Machine-learning estimates for possibly hypothetical materials (not simulated directly).

ML-r2SCAN with HSE06 band edges run on K2MgH4 (space group I4/mmm), Al on Mg's site (remark: further charges may be stable) finished: (1+/0) charge transition level above the VBM = 3.95 eV
ML-HSE06 with spin–orbit coupling run on Hg0.3125Zn0.6875S0.625Se0.375/GaAs on InP(001) (remark: this method failed a lab check) finished: conduction band lineup (GaAs measured from Hg₀.₃₁₂₅Zn₀.₆₈₇₅S₀.₆₂₅Se₀.₃₇₅) = 0.16 eV
ML-r²SCAN run on K5Li2AsF10 (space group I4mm) finished: conduction-band effective mass = 2.9 m_e
ML-r²SCAN run on V₃Fe₈Ti₁₂B₆ (space group Fm3̄m) finished: E_form = -0.40 eV/atom
ML-HSE06 with spin–orbit coupling run on In₀.₂₅Al₀.₂₅Ga₀.₅As/Al₀.₈₇₅Ga₀.₁₂₅As₀.₃₁₂₅Sb₀.₆₈₇₅ on In₀.₃₇₅Al₀.₆₂₅As(001) (remark: this method failed a lab check) finished: valence band lineup (In₀.₂₅Al₀.₂₅Ga₀.₅As measured from Al₀.₈₇₅Ga₀.₁₂₅As₀.₃₁₂₅Sb₀.₆₈₇₅) = -0.41 eV
ML-r²SCAN run on Er₂MgSe₄ (space group Pnma) finished: G-modulus = 23.5 GPa
ML-r²SCAN run on BaSrS₆O₁₈ (space group P2₁) finished: ε(0) = 6.20
ML-r2SCAN+rVV10 run on CoSn2Sb2 (space group P-3m1) finished: predicted band gap = 0.00 eV
ML-r²SCAN run on BaSnV₂O₈ (0001) (space group P3̄m1), from the bulk band edges finished: ionisation energy = 5.69 eV
ML-r²SCAN run on BaAgIn₂Ga (space group I4mm) finished: E_form = -0.45 eV/atom
ML-r²SCAN run on SmPtGa₃ (001) (space group I4̄m2) finished: workfunction = 3.46 eV
ML-r2SCAN+U on a learned potential's paths run on YSbOSe₂ (space group P4/nmm), V_{O} migration, path: the easiest finished: barrier height for migration = 0.93 eV